# Predictions of a model fitted to DFT for real and hypothetical materials

## Ni(NbO2)2(AsO4)2·12H2O (P-1)
ML-r2SCAN+U+rVV10 results
bulk modulus K: 35 GPa

## K6Zn5Ge (Cmmm)
ML-r2SCAN results
bulk modulus K: 15 GPa